Values estimated by a neural network for possibly hypothetical materials:

Calculations on LaAl0.25Y0.75O3/NaTa0.5Sb0.5O3 on Sr0.5Ca0.5Zr0.25Ti0.75O3(001) with an ML model of a dielectric-dependent hybrid+SOC (remark: this method failed a lab check) yield a valence band lineup (LaAl0.25Y0.75O3 measured from NaTa0.5Sb0.5O3) of 0.65 eV.

Calculations on Nb-Si-O glass (cation ratio Nb:Si = 72:28) with ML-r2SCAN+rVV10 (remark: a learned potential made the glass) yield an energy of formation of -2.86 eV per atom.

Calculations on TiGe2(111) on Sb2Te3(0001) with ML-r2SCAN+rVV10 (remark: this method failed a lab check) yield an interfacial work of separation of 0.40 J/m².

Calculations on In0.1875Al0.125Ga0.6875Sb/InSb on InAs(110) with ML-HSE06+SOC (remark: this method failed a lab check) yield a conduction band lineup (InSb measured from In0.1875Al0.125Ga0.6875Sb) of -0.27 eV.

Calculations on V2O5(001) (shcherbinaite structure) with an Y(0001) overlayer with ML-r2SCAN+rVV10 with HSE06 band edges yield an Ec − EF at the interface of 0.47 eV.

With ML-r²SCAN, we obtain for orthorhombic Cu2IrTi6 [No. 71] a plasma frequency of 1.78 eV.

With ML-PBE0, we obtain for NaBeRhO3 [P21/c] an εs of 8.8.

Calculations on monoclinic N2Nb4Pd [No. 10] with ML-r²SCAN yield a plasma frequency of 3.39 eV.

With ML-r²SCAN, we obtain for Re-doped Pd at 550 K a free energy of grain boundary segregation of -0.18 eV.

Calculations on monoclinic AlAsLa4S2 [No. 10] with ML-r2SCAN+rVV10 yield an enthalpy of formation of -1.74 eV per atom.

Calculations on the SiGe(110)–VAu2 interface with ML-r²SCAN yield an interface energy of 0.67 J/m².

Calculations on Sn(100) on WO3(−101) (monoclinic tungsten trioxide structure) with ML-r2SCAN+rVV10 (remark: this method failed a lab check) yield an interfacial work of separation of 0.49 J/m².

Calculations on tetragonal CsS3Sn [No. 107] with ML-r²SCAN yield a predicted band-gap energy of 1.63 eV.

With ML-r2SCAN with hybrid band edges, we obtain for single-layer MoS2 covered by amorphous Nb0.8Zr0.2O2.4 (remark: a learned potential made the glass; this method failed a lab check) a conduction band offset (CBO, Nb0.8Zr0.2O2.4 relative to MoS2) of 0.56 eV.

Calculations on amorphous Zn47Fe34In19 oxide with ML-r2SCAN+rVV10 (remark: a learned potential made the glass) yield a Young's modulus of 97 GPa.

Calculations on Na10Sn5Se6S9 [P-1] with ML-r²SCAN yield a mean κ_lat at 300 K with no phonon–isotope scattering (r2SCAN phonon BTE) of 0.49 W/m·K.

Calculations on Si18.7Al16.8Sr3.5O50.6N10.4 glass with ML-r²SCAN (remark: a learned potential made the glass) yield a predicted Eg including tail states of 3.64 eV.

Calculations on CaMnN2 [R-3m] with ML-r²SCAN (remark: without LO-TO splitting) yield a highest-frequency Γ mode without LO–TO splitting of 626 cm-1.

Calculations on the junction between Al0.25Ga0.75As and GaP, pseudomorphic on GaAs(001) with ML-HSE06+SOC (remark: this method failed a lab check) yield a conduction band lineup (GaP measured from Al0.25Ga0.75As) of -0.16 eV.

With ML-DD-RSH-CAM, we obtain for a V_N center in rhombohedral Al3NO3 [No. 166] (remark: further charges may be stable) a (0/1-) thermodynamic transition level above the valence band edge of 6.71 eV.

Calculations on monoclinic Cu7O12Rb8Zn [No. 14] with ML-r2SCAN+rVV10 yield a predicted band-gap energy of 0.97 eV.

With ML-r2SCAN+rVV10 with HSE06 band edges, we obtain for LuNiSb(110) with a LiPd(0001) overlayer (remark: this method failed a lab check) an Ec − EF at the interface of 0.34 eV.

With ML-r²SCAN, we obtain for Li on 3C-SiC(001) an interface energy of 1.20 J/m².

With ML-HSE06, we obtain for Sr2LaCoO5 [Fmmm] a clamped-ion dielectric permittivity ε(∞) of 4.40.

With ML-r2SCAN+D3, we obtain for Se-Ge-Sb glass (23 at.% Ge and 6 at.% Sb, balance Se) (remark: a learned potential made the glass) a predicted gap without tail states of 1.72 eV.

Calculations on triclinic Sr2P2O7·2H2O [No. 2] (300 K) with ML-r²SCAN yield a κ_lat without phonon-isotope scattering of 1.72 W/m·K.

Calculations on the hexagonal Al9Ce3NiZn2 (21-30) surface [No. 194] with an ML model of the study of adsorption in HSE06+D4 (starting from r2SCAN's structures) yield an O* adsorption energy ΔE_ads (hybrid DFT, HSE06+D4) of -2.53 eV.

With ML-HSE06, we obtain for a Bi_Li center in trigonal AgBi2CeLi2 [No. 164] (remark: further charges may be stable) a (1+/0) thermodynamic transition level above the valence band edge of 0.21 eV.

With ML-r²SCAN, we obtain for the (10-13) surface of BaPtAs [P63/mmc] a surface energy of 0.74 J/m².

With ML-r2SCAN+rVV10 with HSE06 band edges, we obtain for CuScO2(11-22) with a Ti2GaC(0001) overlayer (remark: this method failed a lab check) an Ec − EF at the interface of 1.51 eV.

With ML-HSE06+SOC, we obtain for the junction between GaSb and Ge, pseudomorphic on In0.3125Ga0.6875As0.625Sb0.375(001) (remark: this method failed a lab check) a conduction band lineup (Ge measured from GaSb) of -0.71 eV.

Calculations on a Re_W center in rhombohedral Ca3O6W [No. 148] with ML-r2SCAN with HSE06 band edges (remark: further charges may be stable) yield a (1+/0) thermodynamic transition level above the valence band edge of 3.23 eV.